crystal	method	remark	formation energy [eV/atom]
amorphous silicon-tellurium-selenium (8 at.% Si, 29 at.% Te and 63 at.% Se)	ML-r²SCAN+D3	a learned potential made the glass	-0.05
amorphous Ge31.9Sc1.7O66.4	ML-r2SCAN	a learned potential made the glass	-2.15
amorphous As70Y30 oxynitride with 32% N	ML-r2SCAN	a learned potential made the glass	-1.90
gallium-germanium glass (71 at.% Ga and 29 at.% Ge)	ML-r²SCAN+D3	a learned potential made the glass	-0.40